The numbers that follow are not calculations or measurements: all are machine-learned estimates of what the specified method would give. Some random noise has been added.

The film-substrate work of separation (including relaxation, with the impurity remaining on the surface where it is more stable) obtained with ML-predicted r2SCAN for an overlayer of Zn(0001) on SiO2(100) (rutile structure) with S impurities at 1.1e15 cm⁻² at the buried interface (remark: not checked against measurements) is 0.3 J/m2.
Note that the ML-predicted r2SCAN relaxed separation work (lower of the values for leaving the impurity on the film or on the substrate) for Rh(111) deposited over S at an areal density of 6.3 nm^-2 on baddeleyite-type HfO2(001) (remark: not checked against measurements) is 0.2 J/m2.
Checked the ML-predicted r2SCAN+rVV10 relaxed work of separation for the Pt(001)/SrMoO4(112) (scheelite structure) stack with 12.1 atoms/nm² of F between the layers (remark: this method failed a lab check: a work of adhesion's change between two substrates) and got 1.0 J/m².
Entry for the As_Ge substitutional defect as a nearest neighbour of substitutional W on the Ge site in SiGe: ML-predicted HSE06 neutral binding energy (referenced to the two isolated neutral defects, positive if pairing is favoured) = 1.29 eV.
For reference, the ML-predicted r2SCAN segregation energy (minimum dopant energy over interface sites minus its energy within the semiconductor) for Mg on the Si sublattice at the interface between Zn and Si(110) (remark: an idealized interface) is -2.4 eV.
Based on ML-predicted HSE06, the pair binding energy for one C atom in place of a host Ge atom immediately neighbouring an interstitial Cr atom in SiGe, ordered as zinc blende (the real alloy is random) (remark: all defects neutral) is estimated at 0.5 eV.
The ML-predicted r2SCAN segregation energy (negative when the best interface site is more stable than a site inside the semiconductor) for a single In atom replacing Si at the buried interface of amorphous HfO2-covered Si3Ge(001) (remark: an idealized interface; a learned potential made the glass) is -0.4 eV.
Note on one Al atom in place of a host Ge atom and N at a site normally held by Ge side by side in Ge: pair binding strength (energy by which the neutral pair lies below its separate neutral constituents) with ML-predicted HSE06 is about 1.6 eV.
What does ML-predicted HSE06 give for the defect-pair binding energy of the S_O substitutional defect next to Y substituting for Be in wurtzite BeO (remark: all defects neutral)? about -0.7 eV.
[ML-predicted HSE06] The full dissociation energy (cost of separating the cluster into a vacancy and individual dopants, all neutral) for the vacancy-centred InPV cluster in Si (Fd-3m) is about 3.8 eV.
The predicted film-substrate work of separation (including relaxation, with the impurity remaining on the surface where it is more stable) for the Y(0001)/YF3(010) (β-YF3 structure) interface after the addition of 10.8 Cr atoms per square nanometre (remark: not checked against measurements), using ML-predicted r2SCAN, is about 0.82 J/m2.
The ML-predicted r2SCAN+rVV10 number for the relaxed work of adhesion of Rh(111) on β-NaFeO2-type LiGaO2(010) with 7.5 atoms of Cl per square nanometre trapped beneath the film (remark: this method failed a lab check: a work of adhesion's change between two substrates) is about 0.6 J/m2.
Based on ML-predicted HSE06, the defect-pair binding energy (all species neutral, positive for attraction) for the 1NN complex of the Hf_i defect with the Zn_W substitutional defect in WS2 (P63/mmc) is estimated at 4.4 eV.
The ML-predicted HSE06 result for the pair stabilization energy (energy saved by combining two neutral defects into a neutral complex) of a complex of S on the Se sublattice and the Bi-on-Zn substitution at nearest-neighbour separation in zinc-blende ZnSe is 0.7 eV.
For the first-neighbour pair formed by interstitial Au and a single Si atom replacing Hf in HfZrO4 (Pc) (remark: all defects neutral), we find the ML-predicted HSE06 defect-defect binding energy to be 2.7 eV.
